Estimates for ideal, clean interfaces

{"compound": "cubic HfC (100) grown on β-CdUO₄ (010)", "method": "ML-r2SCAN+rVV10", "remark": "this method failed a lab check: work of separation", "ideal work of separation [J m⁻²]": 1.2}
{"compound": "C2221 Y3TaO7(010) on Pnma Sr3GeO(010)", "method": "ML-r2SCAN+rVV10", "ideal work of separation [J m⁻²]": 1.6}
{"compound": "hcp Er (10-10) grown on cubic TiN (100)", "method": "ML-r2SCAN+rVV10", "ideal work of separation [J m⁻²]": 2.5}
{"compound": "TiSi-terminated Ti₅Si₃ (0001) with a Fe (110) overlayer", "method": "ML-r2SCAN+rVV10", "remark": "this method has passed no lab check, and failed one on pairs that react", "ideal work of separation [J m⁻²]": 4.1}
{"compound": "tetragonal TiAl₃ (112) grown on cubic Sc₄C₃ (110)", "method": "ML-r2SCAN+rVV10", "remark": "this method failed a lab check: work of separation", "ideal work of separation [J m⁻²]": 1.9}
{"compound": "hexagonal Nb₅N₆ (10-10) grown on pyrochlore Bi₂Ir₂O₇ (100)", "method": "ML-r2SCAN+rVV10", "ideal work of separation [J m⁻²]": 3.3}
{"compound": "hexagonal BaNiO₃ (10-10) grown on antifluorite Li₂O (111)", "method": "ML-r2SCAN+rVV10", "ideal work of separation [J m⁻²]": 0.7}
{"compound": "Pm-3m HoHg(111) on F-43m YNiSb(110)", "method": "ML-r2SCAN+rVV10", "remark": "this method failed a lab check: work of separation", "ideal work of separation [J m⁻²]": 2.2}
{"compound": "Sn(100) on La2SiO5(−101) (X1 oxyorthosilicate structure)", "method": "ML-r2SCAN+rVV10", "remark": "this method failed a lab check: a work of adhesion's change between two substrates", "ideal work of separation [J m⁻²]": 0.5}
{"compound": "α-MoGe₂ (001) grown on cubic Co₂MnSi (110)", "method": "ML-r2SCAN+rVV10", "ideal work of separation [J m⁻²]": 3.4}
{"compound": "hexagonal WC (10-10) grown on tetragonal BaS₃ (100)", "method": "ML-r2SCAN+rVV10", "remark": "this method failed a lab check: work of separation", "ideal work of separation [J m⁻²]": 1.2}
{"compound": "Fm-3m ZrB12(111) on P63/mmc MoSe2(0001)", "method": "ML-r2SCAN+rVV10", "remark": "this method failed a lab check: work of separation", "ideal work of separation [J m⁻²]": 0.4}